# ML estimates for known or invented materials (not first-principles results)

interface of In0.75Ga0.25As0.8125Sb0.1875 with ZnTe grown on InAs(001) / ML-HSE06 + spin-orbit coupling (remark: this method failed a lab check) / electron barrier from the first layer into the second 1.48 eV
CdS0.125Se0.5625Te0.3125/CdSe on GaSb(001) / ML-HSE06 + spin-orbit coupling (remark: this method failed a lab check) / electron barrier from the first layer into the second -0.13 eV
interface of InP0.875As0.125 with In0.25Ga0.75As0.5P0.5 grown on InP(001) / ML-HSE06 + spin-orbit coupling (remark: this method failed a lab check) / electron barrier from the first layer into the second 0.07 eV
interface of Ga0.5In0.5As with Zn0.875Mg0.125S0.125Se0.875 grown on InP(110) / ML-HSE06 + spin-orbit coupling (remark: this method failed a lab check) / electron barrier from the first layer into the second 0.41 eV
interface of In0.75Ga0.25As0.6875P0.3125 with AlSb grown on InAs0.6875Sb0.3125(001) / ML-HSE06 + spin-orbit coupling (remark: this method failed a lab check) / electron barrier from the first layer into the second 1.34 eV
interface of Al0.0625Ga0.9375As0.75P0.25 with Al0.625Ga0.375As0.5625P0.4375 grown on GaAs(001) / ML-HSE06 + spin-orbit coupling (remark: this method failed a lab check) / electron barrier from the first layer into the second -0.08 eV
interface of InP0.9375As0.0625 with In0.4375Al0.5625As0.375P0.625 grown on InP(110) / ML-HSE06 + spin-orbit coupling (remark: this method failed a lab check) / electron barrier from the first layer into the second 0.41 eV
interface of InSb0.5As0.5 with GaP0.6875As0.3125 grown on GaAs(001) / ML-HSE06 + spin-orbit coupling (remark: this method failed a lab check) / electron barrier from the first layer into the second 0.67 eV
interface of In0.6875Al0.3125As0.5P0.5 with In0.625Ga0.375As0.875Sb0.125 grown on InAs0.25P0.75(001) / ML-HSE06 + spin-orbit coupling (remark: this method failed a lab check) / electron barrier from the first layer into the second -0.55 eV
interface of InP with Al0.5625In0.4375As grown on GaAs(110) / ML-HSE06 + spin-orbit coupling (remark: this method failed a lab check) / electron barrier from the first layer into the second 0.25 eV
interface of In0.9375Ga0.0625As0.9375Sb0.0625 with Ga0.0625Al0.9375Sb grown on In0.25Al0.75Sb(110) / ML-HSE06 + spin-orbit coupling (remark: this method failed a lab check) / electron barrier from the first layer into the second 1.64 eV
interface of Ge0.6875Si0.3125 with Ge0.3125Si0.6875 grown on Ge(001) / ML-HSE06 + spin-orbit coupling (remark: this method failed a lab check) / electron barrier from the first layer into the second -0.37 eV
interface of Al0.625In0.375P with AlSb0.0625P0.9375 grown on GaAs(001) / ML-HSE06 + spin-orbit coupling (remark: this method failed a lab check) / electron barrier from the first layer into the second -0.31 eV
interface of Ga0.1875Al0.8125P with ZnSe0.0625S0.9375 grown on GaAs(001) / ML-HSE06 + spin-orbit coupling (remark: this method failed a lab check) / electron barrier from the first layer into the second 0.27 eV
interface of Cd0.9375Zn0.0625Te with CdTe grown on CdTe(001) / ML-HSE06 + spin-orbit coupling (remark: this method failed a lab check) / electron barrier from the first layer into the second -0.01 eV
interface of Ga0.8125In0.1875As with In0.5625Ga0.4375As0.9375P0.0625 grown on Ge(110) / ML-HSE06 + spin-orbit coupling (remark: this method failed a lab check) / electron barrier from the first layer into the second -0.16 eV
interface of Si with Si0.375Ge0.59375Sn0.03125 grown on Si0.75Ge0.25(001) / ML-HSE06 + spin-orbit coupling (remark: this method failed a lab check) / electron barrier from the first layer into the second 0.36 eV
interface of In0.4375Al0.0625Ga0.5As with InP grown on GaSb(001) / ML-HSE06 + spin-orbit coupling (remark: this method failed a lab check) / electron barrier from the first layer into the second 0.31 eV
interface of In0.125Al0.4375Ga0.4375As with AlAs grown on GaAs(001) / ML-HSE06 + spin-orbit coupling (remark: this method failed a lab check) / electron barrier from the first layer into the second -0.19 eV
interface of Al0.0625Ga0.9375As0.3125P0.6875 with InP0.8125As0.1875 grown on GaAs(001) / ML-HSE06 + spin-orbit coupling (remark: this method failed a lab check) / electron barrier from the first layer into the second -0.41 eV
interface of InSb with AlP0.1875As0.8125 grown on GaAs(001) / ML-HSE06 + spin-orbit coupling (remark: this method failed a lab check) / electron barrier from the first layer into the second 0.43 eV
interface of GaP0.125As0.875 with GaP0.625As0.375 grown on InP(001) / ML-HSE06 + spin-orbit coupling (remark: this method failed a lab check) / electron barrier from the first layer into the second 0.17 eV
interface of Ga0.3125Al0.6875As with GaAs grown on AlAs(001) / ML-HSE06 + spin-orbit coupling (remark: this method failed a lab check) / electron barrier from the first layer into the second -0.28 eV
interface of GaP0.6875As0.3125 with In0.1875Al0.1875Ga0.625As grown on GaAs(001) / ML-HSE06 + spin-orbit coupling (remark: this method failed a lab check) / electron barrier from the first layer into the second -0.18 eV
interface of In0.3125Al0.3125Ga0.375As0.5Sb0.5 with In0.375Al0.5Ga0.125As0.5Sb0.5 grown on InAs(001) / ML-HSE06 + spin-orbit coupling (remark: this method failed a lab check) / electron barrier from the first layer into the second 0.17 eV
interface of InP0.75As0.25 with Cd0.6875Hg0.3125Se grown on InP(001) / ML-HSE06 + spin-orbit coupling (remark: this method failed a lab check) / electron barrier from the first layer into the second -0.53 eV
In0.1875Ga0.8125Sb/InP on In0.5625Al0.4375As(001) / ML-HSE06 + spin-orbit coupling (remark: this method failed a lab check) / electron barrier from the first layer into the second -0.42 eV
interface of Al0.6875In0.3125P with AlP0.4375As0.5625 grown on GaP0.5Sb0.5(001) / ML-HSE06 + spin-orbit coupling (remark: this method failed a lab check) / electron barrier from the first layer into the second -0.06 eV
AlSb/In0.9375Al0.0625As0.875P0.125 on GaAs(001) / ML-HSE06 + spin-orbit coupling (remark: this method failed a lab check) / electron barrier from the first layer into the second -0.41 eV
interface of Ge0.625Si0.375 with Ge grown on In0.375Ga0.625As(001) / ML-HSE06 + spin-orbit coupling (remark: this method failed a lab check) / electron barrier from the first layer into the second 0.11 eV
interface of Mg0.0625Cd0.9375Se with Mg0.625Hg0.375S grown on GaAs(001) / ML-HSE06 + spin-orbit coupling (remark: this method failed a lab check) / electron barrier from the first layer into the second 0.17 eV
interface of Ga0.4375Al0.5625As with GaP0.375As0.625 grown on GaP(001) / ML-HSE06 + spin-orbit coupling (remark: this method failed a lab check) / electron barrier from the first layer into the second 0.28 eV